Estimated by a model fitted to DFT

crystal	space group	system	method	remark	result
4H-SiC	-	complex of a single F atom replacing C and Mg on the Si sublattice at nearest-neighbour separation	ML-HSE06	shallow levels aren't counted	ε(+1/0) above the valence band maximum 1.83 eV
wurtzite GaN	P63mc	Ta atom occupying a Ga site beside Be on the Ga site	ML-estimated HSE06	shallow levels aren't counted	+1/0 thermodynamic level (from VBM) 2.97 eV
C	Fd-3m	Co atom at an interstitial site next to a F atom at an interstitial site	ML-HSE06	shallow levels aren't counted	ε(0/-1) − E_V 4.88 eV
quartz (SiO2)	P3221	Mg on the Si sublattice immediately neighbouring one Na atom in an interstitial position	ML-estimated HSE06	shallow levels aren't counted	+2/+1 ionization level above the VBM 0.28 eV